Estimates, from a fitted model

Columns: ML-estimated fundamental band gap [eV]; ML-estimated formation enthalpy [eV per atom]; ML-estimated shear modulus μ [GPa]; ML-estimated melting point [kelvin]; ML-estimated volume per atom [Å³/atom]
Ge₀.₁₄SeSn₀.₈₆ is 0.85, -0.42, 17, 910, 26.5
Li4Sc2Si4O13 is 7.08, -3.18, 63, 1600, 10.87
RbMn0.9Zn0.1Bi is 0.33, -0.32, 13, 990, 33.4
CsHf1.77W0.23O6 is 3.99, -3.02, 53, 1900, 15.73
InKS₄ [P4/nbm] is 2.55, -0.76, 14, 830, 25.3
Rb₂K₃Li₃Ag₁₀Se₉ is 1.28, -0.71, 15, 1100, 24.3
NaRb₂BiBr₆ is 2.52, -1.46, 8, 840, 35.9
Zn₂PCl is 2.66, -0.79, 22, 1100, 21.6